P63/mmc CrSb(10-10) on P21/m HfTe3(001)
functional: ML-r²SCAN+rVV10
remark: this method failed a lab check
work of separation per unit area: 0.50 J/m^2